{"formula": "O4Sn3", "sg": "R-3m", "xc": "ML-r²SCAN+rVV10", "enthalpy of formation [eV/atom]": -1.51}
{"formula": "tetragonal Ba2CaWO6(001)/hexagonal BN(0001) heterointerface", "xc": "ML-r²SCAN+rVV10 with HSE06 band edges", "valence band discontinuity ΔE_v (positive if higher in the film) [eV]": 0.15}